A fitted model's guesses for possibly hypothetical materials:

## BaSiAs2 [I-42d]
ML-r2SCAN and r2SCAN+rVV10 results
εs: 17.5

## AlCaInS₄ [Cmcm, No. 63]
ML-r2SCAN results
εs: 9.4

## Br₈KLuNaY [P1̄, No. 2]
ML-r2SCAN and r2SCAN+rVV10 results
εs: 6.06

## CaFeSbO5 [C2/c]
ML-r2SCAN+U and HSE06 results
εs: 13.9

## Zn(P3)F [P-6m2]
ML-PBE0 results
εs: 10.1

## Cd₄MgS₅ [I4̄, No. 82]
ML-r2SCAN and r2SCAN+rVV10 results
εs: 8.2

## RbMnF₄·H₂O [C2/c, No. 15]
ML-r2SCAN+U and HSE06 results
εs: 5.67

## Cu2GeF8 [P1]
ML-r2SCAN+U, with HSE06's ε∞ results
εs: 5.62

## sodium disulfate [P1̄, No. 2]
ML-r2SCAN results
εs: 5.91

## MnO₅Y₂ [C2/m, No. 12]
ML-r2SCANh results
εs: 13.8

## Ca₂CdO₆Te [Fm3̄m, No. 225]
ML-HSE06 results
εs: 20.2

## Sr2CeMnGa4O11 [I4/mcm]
ML-r2SCAN+U and HSE06 results
εs: 18.1

## CsPbRbS₃ [P1̄, No. 2]
ML-r2SCAN and r2SCAN+rVV10 results
εs: 8.4

## S₅Se₂ [P3, No. 143]
ML-r2SCAN and r2SCAN+rVV10 results
εs: 6.28

## stannite Cu₂GeMnTe₄
ML-r2SCANh results
εs: 13.3

## BaMgPSbSr [Cmc2₁, No. 36]
ML-r2SCAN and r2SCAN+rVV10 results
εs: 14.9

## Li6Co2O7 [P-1]
ML-r2SCAN+U and HSE06 results
εs: 12.9

## AlCsGa₃Rb₃S₁₂ [P2/m, No. 10]
ML-r2SCAN and r2SCAN+rVV10 results
εs: 7.4

## Ba₂Co₄MoO₉ [Pmmm, No. 47]
ML-r2SCAN+U and HSE06 results
εs: 18.2

## CeO₄Ra₂ [I4/mmm, No. 139]
ML-r2SCAN and HSE06 results
εs: 29.2

## CuLaMnSe₃ [Cmcm, No. 63]
ML-r2SCAN and r2SCAN+rVV10 results
εs: 18.3

## F₈HfLi₂Sr [I4̄, No. 82]
ML-r2SCAN results
εs: 7.8

## BH₃Mg₃O₆ [P6̄m2, No. 187]
ML-r2SCAN results
εs: 6.8

## Fe₃Na₅O₁₀P₂ [P1, No. 1]
ML-r2SCAN+U, with HSE06's ε∞ results
εs: 10.3

## OSb₃Sr₃Ta [Pnma, No. 62]
ML-r2SCAN and r2SCAN+rVV10 results
εs: 12.4

## La2Cu2O5 [Pbam]
ML-r2SCAN and HSE06 results
εs: 25.3

## AsCuP [P2₁/c, No. 14]
ML-r2SCAN results
εs: 16.5

## Ra2Ti5SeO14 [P21/c]
ML-r2SCANh results
εs: 24.1

## magnesium arsenate [I4̄, No. 82]
ML-r2SCAN results
εs: 6.9

## CaF₁₂MgPt₂ [Cm, No. 8]
ML-r2SCAN and HSE06 results
εs: 4.48

## Ni2FeOsO6 [R3]
ML-r2SCANh results
εs: 18.5

## InNa₅O₁₈P₆ [P1, No. 1]
ML-r2SCAN results
εs: 7.4